Properties predicted by machine learning for real and hypothetical materials (not calculations)

Crystal	Space group	Case	Method	Remark	Result
Bi2Fe2Al2O9	Pbam	-	ML-HSE06	-	predicted energy band gap 3.4 eV
W	Pm-3n	dilute Ag solute	ML-r2SCAN	-	enthalpy of solution from the pure element 2.4 eV
Hf3In	#194	(21-30) face	ML-r2SCAN	-	workfunction 3.9 eV
melt-quenched amorphous Nb2O5-Y2O3-SiO2 (molar ratio 75.9:9.3:14.8)	-	-	ML-r²SCAN+rVV10	a learned potential made the glass	tensile modulus 68 GPa
IrNNa2	#151	-	ML-r2SCAN	-	predicted energy band gap 0.0 eV
BaTiO3/KxAg1−xNbO3 (x = 0.5) heterostructure (substrate: K0.5Na0.5TaO3(001))	-	-	an ML model of a dielectric-dependent hybrid with spin–orbit coupling	this method failed a lab check	E_v(first layer) - E_v(second layer) -0.1 eV
Al2CdAgPbI5O3	C2/m	-	ML-HSE06	-	predicted energy band gap 3.0 eV
film of hexagonal CrSi2 (10-10) on cubic CdSe (100)	-	-	ML-r²SCAN+rVV10 with HSE06 band edges	-	E_v(film) - E_v(substrate) 1.0 eV
ScRh on ZnS(001)	-	-	ML-r2SCAN	-	interfacial energy 0.0 J/m²
BeNa2O2	#12	hydrogen in an interstitial position	ML-r²SCAN with HSE06 band edges	further charges may be stable	(+1/0) level relative to the valence band maximum 3.2 eV
a-ZrO2/largely disordered Pt3Be interface	-	-	ML-r2SCAN	a learned potential made the glass	work of adhesion W_ad for rigid separation 2.2 J/m²
TaNi2Ga contact on Si (111)	-	-	ML-r2SCAN	-	interfacial energy 0.2 J/m²
two-layer Pd5InCl2	-	-	ML-r²SCAN+rVV10	this method failed a lab check	work of separation 0.41 J/m²
melt-quenched amorphous Sb44Se42As14	-	-	ML-r2SCAN	a learned potential made the glass	static relative permittivity 30
Bi3Al5S12	P-1	-	ML-HSE06	-	electronic dielectric constant 6.7
LaNO5Pb	#8	-	ML-r²SCAN+rVV10	-	shear modulus μ 22 GPa